These calculated values have been blurred a little, so none is exact

[approximate HSE06] monoclinic HfO2, La substituting for Hf immediately neighbouring H at an interstitial site: location of ε(+1/0) above the valence band edge = 0.76 eV